Rough figures, taken from calculations and perturbed at random.

The energy of the substitutional solute deep inside the Si region, relative to the primary interface site that approximate hybrid DFT (HSE06) assigns to Pb_Ge or Pb_Si at the interface between Si and the Si0.75Ge0.25(001) substrate (1.66×10¹⁴ atoms/cm²) (remark: the alloy is an ordered stand-in) is about 0.01 eV.
Going by approximate DFT (r2SCAN), the impurity energy at the interface relative to the Ge interior for lead occupying the germanium site at the interface of GaAs grown on (110)-oriented germanium (1.46×10¹⁴ atoms/cm²) should be about -0.07 eV.
Modelling substitutional Sc on the Al or Ga site at the AlN/GaN(0001) heterointerface (2.85×10¹⁴ atoms/cm²) with approximate hybrid DFT (HSE06), one finds that the change in the band offsets of AlN relative to GaN is about -0.05 eV.
The approximate hybrid DFT (HSE06) prediction for the pair binding energy (neutral defects, isolated defects minus complex) of a Nb atom occupying a Ti lattice site complexed with the H interstitial in rutile (TiO2) (remark: sensitive to the host's soft mode) is 0.0 eV.
For Be on In's site next to Si on In's site in zinc-blende InP (F-43m), we find the approximate hybrid DFT (HSE06) pair binding energy (Be_In^{1-} + Si_In^{1+} ⇌ (Be_In-Si_In)^{0}, isolated defects minus complex) to be 0.29 eV.
For reference, the approximate DFT (r2SCAN) rigid work of separation for the interface between Ti3Pt and a-ZrO2 (remark: a learned potential made the glass) is 3.51 J/m^2.
